Values estimated by a neural network for real and hypothetical materials (not simulated directly):

Nb2LaRb3O8 (P-3m1) was studied in ML-r²SCAN, where its effective mass of a hole (m*_h) equals 6.5 m₀.
H2In2O7B2 (P21/c) was studied in ML-r²SCAN, where its effective mass of a hole (m*_h) equals 6.4 m₀.
Within ML-r²SCAN, SnAlLiS4 (Imma) is found to have an effective mass of a hole (m*_h) of 0.96 m₀.
NaCsTe (Pnma) was studied in ML-r2SCAN+rVV10, where its effective mass of a hole (m*_h) equals 1.60 m₀.
CdBiKCl6 (P-31c) was studied in ML-r2SCAN+rVV10, where its effective mass of a hole (m*_h) equals 14.4 m₀.
Within ML-r²SCAN, Na3GdB2O6 (P-1) is found to have an effective mass of a hole (m*_h) of 5.3 m₀.
Within ML-r²SCAN, PdCs3H5 (P4/mbm) is found to have an effective mass of a hole (m*_h) of 0.80 m₀.
Zn2Sb2Te4S (P-3m1) was studied in ML-r2SCAN+rVV10, where its effective mass of a hole (m*_h) equals 0.304 m₀.
SrMgS2O8 (R-3) was studied in ML-r²SCAN, where its effective mass of a hole (m*_h) equals 4.8 m₀.
Within ML-r2SCAN+U+rVV10, MoCaNaCl6 (P-31c) is found to have an effective mass of a hole (m*_h) of 6.9 m₀.
CsBrI (I4/mmm) was studied in ML-r2SCAN+rVV10, where its effective mass of a hole (m*_h) equals 1.79 m₀.
Within ML-r2SCAN+U+rVV10, UCs2I5Cl (I4mm) is found to have an effective mass of a hole (m*_h) of 4.7 m₀.
BaLaCuTe2S (Cmcm) was studied in ML-r2SCAN+rVV10, where its effective mass of a hole (m*_h) equals 0.81 m₀.
Mg3Si2O5Cl4 (P31m) was studied in ML-r2SCAN+U, where its effective mass of a hole (m*_h) equals 5.1 m₀.
Within ML-r²SCAN, Bi4Ru3O12 (C2/m) is found to have an effective mass of a hole (m*_h) of 2.11 m₀.
NaScP2O7 (C2) was studied in ML-r²SCAN, where its effective mass of a hole (m*_h) equals 3.8 m₀.